At the ML-r2SCAN+U level, RhCoSr3O6 (C2/c) shows an electron effective mass of 13.4 electron masses. At the ML-r2SCAN+U level, Hg2Mo5O16 (P2/c) shows an electron effective mass of 3.3 electron masses. At the ML-r2SCAN+rVV10 level, C17H17N3Cd (P1) shows an electron effective mass of 5.5 electron masses. At the ML-r2SCAN+rVV10 level, ordered Al1.5Ga0.5Sn0.5Ge0.5Te (Cm) shows an electron effective mass of 0.33 electron masses. At the ML-r2SCAN+rVV10 level, Fr8Li8Mg7ZnTe16 (P-1) shows an electron effective mass of 0.33 electron masses. At the ML-r2SCAN+rVV10 level, VAg3GeSe5 (P63) shows an electron effective mass of 2.9 electron masses. According to ML-r2SCAN+rVV10, ordered RbNaMnCoSe1.5S1.5 (P-1) has an electron effective mass of 6.7 electron masses. According to ML-DFT-r2SCAN, X1-yttrium monosilicate has an electron effective mass of 1.76 electron masses. At the ML-r2SCAN+rVV10 level, C7H11S3Se4 (P3c1) shows an electron effective mass of 2.65 electron masses. At the ML-r2SCAN+U level, ScNbMg2O6 (R3) shows an electron effective mass of 4.0 electron masses. According to ML-DFT-r2SCAN, In2GeF6 (P6_3mc) has an electron effective mass of 0.82 electron masses. According to ML-DFT-r2SCAN, LaSr3GeF13 (I4_1/a) has an electron effective mass of 10.1 electron masses.